Estimated by a model fitted to DFT

Crystal, Symmetry, System, Method, Remark, Result
cubic yttrium oxide, Ia-3, (O_i + Se_O) complex, surrogate HSE06 hybrid DFT, -, pairing energy for EF at the CBM (positive if bound) 0.26 eV
monoclinic zirconia, P21/c, (Cu_i + Hf_Zr) complex, ML-HSE06 hybrid DFT, shallow levels aren't counted, (+3/+2) thermodynamic transition level above the valence band edge 0.52 eV
monoclinic HfO2, P21/c, Sr on Hf's site next to interstitial Na, surrogate HSE06 hybrid DFT, -, pairing energy for Sr_Hf′′ + Na_i• → (Sr_Hf-Na_i)′ (positive if bound) 0.66 eV
AlN (aluminum nitride), -, (Re_Al + Ga_N) complex, ML-estimated HSE06 hybrid DFT, shallow levels aren't counted, (-1/-2) thermodynamic transition level above the valence band edge 4.76 eV